{"formula": "CrLiO3F", "sg": "P1, triclinic", "xc": "ML-DFT-r2SCAN", "hole eff. mass [m₀]": 10.9}
{"formula": "K2CdSe2O6", "sg": "R-3m, rhombohedral", "xc": "ML-DFT-r2SCAN", "hole eff. mass [m₀]": 7.9}
{"formula": "ErNaGe3P2S12", "sg": "P-1, triclinic", "xc": "ML-r2SCAN+rVV10", "hole eff. mass [m₀]": 3.22}
{"formula": "SnGe2O6", "sg": "Pbcn, orthorhombic", "xc": "ML-DFT-r2SCAN", "hole eff. mass [m₀]": 3.7}